Task: estimate the ML-HSE06 with spin–orbit coupling result for the Al$_{0.0625}$Ga$_{0.9375}$As$_{0.9375}$Sb$_{0.0625}$–AlAs$_{1-x}$Sb$_{x}$ (x = 0.1875) heterointerface (substrate: InP(001)) (remark: this method failed a lab check).
Answer: ΔE$_{c}$ (AlAs$_{0.8125}$Sb$_{0.1875}$ relative to Al$_{0.0625}$Ga$_{0.9375}$As$_{0.9375}$Sb$_{0.0625}$) 0.41 eV

Task: estimate the ML-r²SCAN+rVV10 result for a (310) slab of tetragonal Cs$_{4}$CaH$_{4}$Se in I4/m.
Answer: specific surface energy 0.28 J m⁻²

Task: estimate the ML-r²SCAN+rVV10 result for cubic SrS (100) on cubic KMnF$_{3}$ (110), coincidence cell 2 (remark: this method failed a lab check).
Answer: interface separation energy 0.61 J m⁻²

Task: estimate the ML-DFT (r2SCAN) result for a (111) slab of orthorhombic Tb$_{2}$Tm$_{6}$Co$_{28}$Si$_{9}$B$_{3}$ in Cmmm.
Answer: F adsorption energy (r2SCAN) -2.20 eV

Q: What does ML-DFT (r2SCAN) give for a (11-1) slab of monoclinic Tb$_{2}$Fe$_{2}$Si$_{2}$C in C2/m?
A: The work function is 3.45 eV.

Q: What does ML-r²SCAN+rVV10 give for rhombohedral Ag$_{3}$Sn$_{3}$Se$_{8}$ in R-3m?
A: The elastic shear modulus is 13.6 GPa.

Task: estimate the ML-HSE06 with spin–orbit coupling result for the AlAs$_{1-x}$Sb$_{x}$ (x = 0.5625)–Al$_{0.5}$Ga$_{0.5}$As$_{0.75}$Sb$_{0.25}$ heterointerface (substrate: GaAs(001)) (remark: this method failed a lab check).
Answer: ΔE$_{c}$ (Al$_{0.5}$Ga$_{0.5}$As$_{0.75}$Sb$_{0.25}$ relative to AlAs$_{0.4375}$Sb$_{0.5625}$) 0.30 eV

Task: estimate the ML-hybrid DFT (HSE06) result for Fr2TlFeF6 in Fm-3m.
Answer: electronic part of the relative permittivity (ε$_{el}$) 2.72